ML-r²SCAN predicts that an amorphous SiO2/HfO2 gate stack with 10.9×10¹⁴ cations/cm² in its 50% Ba–50% Lu oxide dipole layer (remark: a learned potential made the glass; this method failed a lab check; the HfO2 is largely crystalline) has a threshold shift of -0.869 V.
ML-r²SCAN predicts that the a-SiO2/a-HfO2 heterostructure with a ternary oxide interlayer of 75 cation% Sr and 25 cation% Ag (remark: a learned potential made the glass; this method failed a lab check; the HfO2 is largely crystalline) has a threshold shift of -1.247 V.
ML-r²SCAN predicts that the a-SiO2/a-HfO2 heterostructure with a ternary oxide interlayer of 75 cation% Ba and 25 cation% Be (remark: a learned potential made the glass; this method failed a lab check; the HfO2 is largely crystalline) has a threshold shift of -1.161 V.
ML-r²SCAN gives amorphous SiO2/HfO2 with an oxide layer of 75% Sr and 25% Th (remark: a learned potential made the glass; this method failed a lab check; the HfO2 is largely crystalline) a threshold shift of -0.984 V.
ML-r²SCAN predicts that amorphous SiO2/HfO2 with an oxide layer of 75% Pm and 25% Ti (remark: a learned potential made the glass; this method failed a lab check; the HfO2 is largely crystalline) has a threshold shift of -0.407 V.
ML-r²SCAN predicts that amorphous SiO2/HfO2 with an oxide layer of 75% Sm and 25% B (remark: a learned potential made the glass; this method failed a lab check; the HfO2 is largely crystalline) has a threshold shift of -0.404 V.
ML-r²SCAN gives an amorphous SiO2/HfO2 gate stack with 3.6×10¹⁴ cations/cm² in its 50% In–50% W oxide dipole layer (remark: a learned potential made the glass; this method failed a lab check; the HfO2 is largely crystalline) a threshold shift of -0.205 V.
ML-r²SCAN predicts that the a-SiO2/a-HfO2 heterostructure with a ternary oxide interlayer of 50 cation% Mo and 50 cation% Tl (remark: a learned potential made the glass; this method failed a lab check; the HfO2 is largely crystalline) has a threshold shift of -0.777 V.
ML-r²SCAN gives the a-SiO2/a-HfO2 heterostructure with a ternary oxide interlayer of 50 cation% Na and 50 cation% Ta (remark: a learned potential made the glass; this method failed a lab check; the HfO2 is largely crystalline) a threshold shift of -0.982 V.
ML-r²SCAN gives amorphous SiO2/HfO2 with an oxide layer of 75% Li and 25% Nb (remark: a learned potential made the glass; this method failed a lab check; the HfO2 is largely crystalline) a threshold shift of -0.805 V.
ML-r²SCAN predicts that an amorphous SiO2/HfO2 gate stack with 10.9×10¹⁴ cations/cm² in its 50% Ba–50% Zr oxide dipole layer (remark: a learned potential made the glass; this method failed a lab check; the HfO2 is largely crystalline) has a threshold shift of -0.860 V.
ML-r²SCAN predicts that the a-SiO2/a-HfO2 heterostructure with a ternary oxide interlayer of 50 cation% V and 50 cation% Mg (remark: a learned potential made the glass; this method failed a lab check; the HfO2 is largely crystalline) has a threshold shift of -0.206 V.
ML-r²SCAN predicts that amorphous SiO2/HfO2 with an oxide layer of 50% Ge and 50% Tl (remark: a learned potential made the glass; this method failed a lab check; the HfO2 is largely crystalline) has a threshold shift of -0.807 V.
ML-r²SCAN gives amorphous SiO2/HfO2 with an oxide layer of 75% La and 25% Ti (remark: a learned potential made the glass; this method failed a lab check; the HfO2 is largely crystalline) a threshold shift of -0.496 V.
ML-r²SCAN predicts that the a-SiO2/a-HfO2 heterostructure with a ternary oxide interlayer of 50 cation% B and 50 cation% La (remark: a learned potential made the glass; this method failed a lab check; the HfO2 is largely crystalline) has a threshold shift of -0.466 V.
ML-r²SCAN predicts that amorphous SiO2/HfO2 with an oxide layer of 75% Tb and 25% Li (remark: a learned potential made the glass; this method failed a lab check; the HfO2 is largely crystalline) has a threshold shift of -0.589 V.